Machine-learning estimates, not calculations

formula  functional  work per unit area to separate the interface into two free surfaces [J/m^2]
Hf (10-11)/TiAlN2 (110) [rock salt (100)] interface  ML-predicted r2SCAN+rVV10  3.4
VFeSb (110)/cubic SrZrO3 (110) interface  ML-predicted r2SCAN+rVV10  2.1